Machine-learning estimates, not calculations

film of Ti5Si4(001) on Pt3Te4(0001) by ML-predicted r2SCAN+rVV10 → interface separation energy 1.8 J m⁻²
P63/mmc Mg(0001) on C2/m CoGe(001) by ML-predicted r2SCAN+rVV10 → interface separation energy 2.45 J m⁻²
film of LaRh(010) on TiN(100) by ML-predicted r2SCAN+rVV10 → interface separation energy 1.23 J m⁻²
Pmmn Cu3Al(021) on Fm-3m AgBr(111) by ML-predicted r2SCAN+rVV10 (remark: this method failed a lab check: work of separation) → interface separation energy 1.16 J m⁻²